Estimates for ideal, clean interfaces

## copper diselenide (010) [Pnnm] on top of calcium magnesium nitride (0001) [P-3m1]
ML-predicted r2SCAN+rVV10 results
remark: this method failed a lab check: work of separation
ideal work of separation (W_sep): 0.73 J/m^2

## gold (001)/yttrium phosphate (100) stack
ML-predicted r2SCAN+rVV10 results
remark: this method failed a lab check: a work of adhesion's change between two substrates
separation work: 0.67 J/m^2

## lead titanate (100) [P4mm] on top of RbLaS2 (10-14) [R-3m]
ML-predicted r2SCAN+rVV10 results
ideal work of separation (W_sep): 0.8 J/m^2

## silver (111) [Fm-3m] on top of dirhodium phosphide (111) [Fm-3m]
ML-predicted r2SCAN+rVV10 results
ideal work of separation (W_sep): 2.2 J/m^2

## ScRh3 (110) [Pm-3m] on top of HoRh (110) [Pm-3m]
ML-predicted r2SCAN+rVV10 results
ideal work of separation (W_sep): 3.81 J/m^2

## tungsten (110)/lithium gallate (010) stack
ML-predicted r2SCAN+rVV10 results
remark: this method failed a lab check: a work of adhesion's change between two substrates
separation work: 2.25 J/m^2

## Re(0001) on LiGaO2(010) (β-NaFeO2 structure)
ML-predicted r2SCAN+rVV10 results
remark: this method failed a lab check: a work of adhesion's change between two substrates
separation work: 1.61 J/m^2

## MnPd (001) [P4/mmm] on top of disilicon dinitride oxide (110) [Cmc21]
ML-predicted r2SCAN+rVV10 results
remark: this method failed a lab check: work of separation
ideal work of separation (W_sep): 2.08 J/m^2

## Nb3Au (111) [Pm-3n] on top of platinum (111) [Fm-3m]
ML-predicted r2SCAN+rVV10 results
ideal work of separation (W_sep): 5.22 J/m^2

## Ta6S (001) [C2/c] on top of gallium germanium telluride (0001) [R-3m]
ML-predicted r2SCAN+rVV10 results
remark: this method failed a lab check: work of separation
ideal work of separation (W_sep): 1.95 J/m^2

## TiGa3 (101) [I4/mmm] on top of thulium (0001) [P63/mmc]
ML-predicted r2SCAN+rVV10 results
ideal work of separation (W_sep): 3.1 J/m^2

## platinum (111) [Fm-3m] on top of indium antimonide (111)B [F-43m]
ML-predicted r2SCAN+rVV10 results
remark: this method failed a lab check: work of separation
ideal work of separation (W_sep): 2.33 J/m^2

## VIr3 (110) [Pm-3m] on top of silicon (110) [Fd-3m]
ML-predicted r2SCAN+rVV10 results
remark: this method failed a lab check: work of separation
ideal work of separation (W_sep): 4.96 J/m^2

## aluminum (111)/V-terminated trivanadium silicide (111) stack
ML-predicted r2SCAN+rVV10 results
remark: this method has passed no lab check, and failed one on pairs that react
separation work: 3.42 J/m^2

## dysprosium (10-10) [P63/mmc] on top of sodium sulfide (111) [Fm-3m]
ML-predicted r2SCAN+rVV10 results
remark: this method failed a lab check: work of separation
ideal work of separation (W_sep): 0.66 J/m^2

## Fm-3m ZrO2(111) on 4H SiC(0001)A
ML-predicted r2SCAN+rVV10 results
ideal work of separation (W_sep): 3.08 J/m^2

## P213 CoSi(100) on P4132 Nb3Al2C(100)
ML-predicted r2SCAN+rVV10 results
ideal work of separation (W_sep): 3.53 J/m^2

## tin (100) [I41/amd] on top of sodium pentasulfide (110) [Pnma]
ML-predicted r2SCAN+rVV10 results
remark: this method failed a lab check: work of separation
ideal work of separation (W_sep): 0.4 J/m^2

## Pt2Ge3 (100) [Pnma] on top of Hf2N2S (0001) [P-3m1]
ML-predicted r2SCAN+rVV10 results
remark: this method failed a lab check: work of separation
ideal work of separation (W_sep): 1.54 J/m^2

## tin telluride (100) [Fm-3m] on top of lithium fluoride (100) [Fm-3m]
ML-predicted r2SCAN+rVV10 results
ideal work of separation (W_sep): 0.23 J/m^2

## P4/mbm Nb3B2(111) on Fm-3m ZrN(100)
ML-predicted r2SCAN+rVV10 results
ideal work of separation (W_sep): 2.95 J/m^2

## cobalt digermanide (110) [Cmce] on top of LaGa2 (10-11) [P6/mmm]
ML-predicted r2SCAN+rVV10 results
ideal work of separation (W_sep): 2.44 J/m^2

## Nb3B2 (110) [P4/mbm] on top of yttrium antimonide (100) [Fm-3m]
ML-predicted r2SCAN+rVV10 results
ideal work of separation (W_sep): 2.43 J/m^2

## P63/mmc RhTe(10-11) on P-3m1 Nd2O3(01-11)
ML-predicted r2SCAN+rVV10 results
remark: this method failed a lab check: work of separation
ideal work of separation (W_sep): 1.2 J/m^2